Estimates, from a fitted model

Working with Rh<sub>4</sub>Li<sub>4</sub>Cl<sub>2</sub>O<sub>7</sub>? Remember its ML-estimated highest phonon frequency is 781 cm⁻¹. Working with Mn<sub>2</sub>NaIO<sub>6</sub>? Remember its ML-estimated highest phonon frequency is 691 cm⁻¹. Working with Ba5Mg2O14Ta2? Remember its ML-estimated highest phonon frequency is 742 cm⁻¹. Working with CuBa<sub>2</sub>Cl<sub>2</sub>O<sub>2</sub>? Remember its ML-estimated highest phonon frequency is 518 cm⁻¹.